Estimates for ideal, clean interfaces

Compound & Method & Remark & Result \\
\hline
cubic ScNiBi (100)/cubic NaCl (100) interface & ML-r2SCAN+rVV10 & - & separation work 0.44 J m⁻² \\
tetragonal NbGa3 (112)/hexagonal YSi2 (10-10) interface & ML-r2SCAN+rVV10 & - & separation work 1.88 J m⁻² \\
TiN (001) deposited on rock salt-type ZrC (001) & ML-r2SCAN+rVV10 & this method has passed no lab check, and failed one on pairs that react & ideal work of separation (W_sep) 1.44 J m⁻² \\
cubic Mg2Si (110)/orthorhombic BaPdS2 (110) interface & ML-r2SCAN+rVV10 & - & separation work 0.88 J m⁻² \\
cubic MgAu (100)/tetragonal CoPt (100) interface & ML-r2SCAN+rVV10 & - & separation work 3.62 J m⁻² \\
cubic Y2C3 (100)/W (110) [Im-3m] interface & ML-r2SCAN+rVV10 & - & separation work 3.16 J m⁻² \\
monoclinic Al2O3 (100)/tetragonal CdGeAs2 (100) interface & ML-r2SCAN+rVV10 & - & separation work 0.28 J m⁻² \\
Pm-3n Mo3Si(111) on Fm-3m Au(100) & ML-r2SCAN+rVV10 & - & separation work 3.41 J m⁻² \\